{"formula": "ScWN3", "sg": "R3c", "case": "(11-20) surface, from the bulk band edges", "xc": "ML-r2SCAN", "IP [eV]": 6.46}
{"formula": "tetragonal HgCu₂GeS₄", "sg": "I4̄2m", "case": "(101) facet, from the bulk band edges", "xc": "ML-HSE06", "IP [eV]": 5.57}
{"formula": "orthorhombic Cu₂K₃O₅", "sg": "Cmmm", "case": "(100) facet, from the bulk band edges", "xc": "ML-r2SCAN+U", "IP [eV]": 4.22}
{"formula": "tetragonal Sr₂TeS", "sg": "P4/mmm", "case": "(100) facet, from the bulk band edges", "xc": "ML-r2SCAN+rVV10", "IP [eV]": 4.64}
{"formula": "orthorhombic InGdSr₂O₅", "sg": "Cmc2₁", "case": "(010) facet, from the bulk band edges", "xc": "ML-r2SCAN", "IP [eV]": 6.04}
{"formula": "triclinic WLi₃O₄", "sg": "P1̄", "case": "(011) facet, from the bulk band edges", "xc": "ML-HSE06", "IP [eV]": 3.87}
{"formula": "Ag2BeGeSe4", "sg": "I-42m", "case": "(001) surface, from the bulk band edges", "xc": "ML-HSE06", "IP [eV]": 4.90}
{"formula": "triclinic ZnS₂O₇", "sg": "P1̄", "case": "(101) facet, from the bulk band edges", "xc": "ML-HSE06", "IP [eV]": 10.28}